A fitted model's guesses for real and hypothetical materials

Calculations on a (101)-oriented surface of Sr6In4Ga3PdAu (space group I-4m2) with ML-DFT-r2SCAN yield an adsorption energy of H by r2SCAN of -0.5 eV.

With an ML model of the study of adsorption in HSE06+D4 (starting from r2SCAN's structures), we obtain for a (11-20)-oriented surface of Hf2BBi (space group R-3m) an adsorption energy of H by HSE06+D4 of -1.1 eV.

Calculations on a (31-1)-oriented surface of Rh2Ca5 (space group C2/m) with ML-RPBE yield an adsorption energy of H by RPBE of -0.6 eV.

Calculations on a (10-13)-oriented surface of Ti2Fe3Sb (space group P-3m1) with ML-RPBE yield an adsorption energy of H by RPBE of -0.8 eV.

With ML-DFT-r2SCAN, we obtain for a (100)-oriented surface of ordered Sb2Se1.5S1.5 (space group P21/m) an adsorption energy of CO by r2SCAN of -0.1 eV.

Calculations on the (100) surface of ThTiN2 (space group Fd-3m) with ML-RPBE yield an adsorption energy of H by RPBE of -0.4 eV.

Calculations on the (001) surface of In10FeCo2Sn3 (space group Pm) with ML-RPBE yield an adsorption energy of CO by RPBE of -0.7 eV.

Calculations on a (11-4)-oriented surface of TaMn2Co3 (space group P2/m) with ML-DFT-r2SCAN yield an adsorption energy of H by r2SCAN of -0.9 eV.

Calculations on the (110) surface of Sc2CuSb3 (space group P-4m2) with ML-RPBE yield an adsorption energy of CO by RPBE of -0.8 eV.

With ML-DFT-r2SCAN, we obtain for a (100)-oriented surface of Ru2HfIn (space group Fm-3m) an adsorption energy of F by r2SCAN of -1.6 eV.

Calculations on a (116)-oriented surface of Li5Sn2Bi (space group I4/mmm) with an ML model of the study of adsorption in HSE06+D4 (starting from r2SCAN's structures) yield an adsorption energy of N by HSE06+D4 of 0.4 eV.

With an ML model of the study of adsorption in HSE06+D4 (starting from r2SCAN's structures), we obtain for a (01-2)-oriented surface of Ba4SnTeS4 (space group P1) an adsorption energy of S by HSE06+D4 of -0.4 eV.

With ML-DFT-r2SCAN, we obtain for the (001) surface of Mg8Cu2Au (space group C2/m) an adsorption energy of COOH by r2SCAN of -1.7 eV.

Calculations on a (301)-oriented surface of Fe5Ir4 (space group I4/mmm) with ML-DFT-r2SCAN yield an adsorption energy of O by r2SCAN of -0.5 eV.

With an ML model of the study of adsorption in HSE06+D4 (starting from r2SCAN's structures), we obtain for a (103)-oriented surface of MgPd14Sb (space group P4/mmm) an adsorption energy of H by HSE06+D4 of -0.9 eV.

With an ML model of the study of adsorption in HSE06+D4 (starting from r2SCAN's structures), we obtain for a (100)-oriented surface of Sr2ScSb4Pd2Pt3 (space group I4mm) an adsorption energy of N by HSE06+D4 of 0.0 eV.

With ML-DFT-r2SCAN, we obtain for the (100) surface of Nb3Mo15Se19 (space group P21/m) an adsorption energy of S by r2SCAN of -0.2 eV.

Calculations on a (100)-oriented surface of PtRuO4 (space group Cmmm) with ML-DFT-r2SCAN yield an adsorption energy of O by r2SCAN of 2.0 eV.

With an ML model of the study of adsorption in HSE06 (starting from r2SCAN's structures), we obtain for a (001)-oriented surface of Zn3V4(PO4)6 (space group P-1) an adsorption energy of O by HSE06 of 1.6 eV.

Calculations on a (115)-oriented surface of Tb2Dy3V5Si5 (space group P4/mmm) with ML-RPBE yield an adsorption energy of N by RPBE of -2.2 eV.

Calculations on a (210)-oriented surface of CaLa2Bi2 (space group Pnma) with an ML model of the study of adsorption in HSE06+D4 (starting from r2SCAN's structures) yield an adsorption energy of H by HSE06+D4 of -1.1 eV.

With ML-DFT-r2SCAN, we obtain for a (210)-oriented surface of ZnNi3 (space group Pm-3m) an adsorption energy of CO by r2SCAN of -2.1 eV.

With an ML model of the study of adsorption in HSE06+D4 (starting from r2SCAN's structures), we obtain for the (100) surface of Ti5GaSn2 (space group I4/mcm) an adsorption energy of H by HSE06+D4 of -1.4 eV.

Calculations on the (10-10) surface of Ti3Te4 (space group P63/m) with ML-DFT-r2SCAN yield an adsorption energy of CO by r2SCAN of -2.5 eV.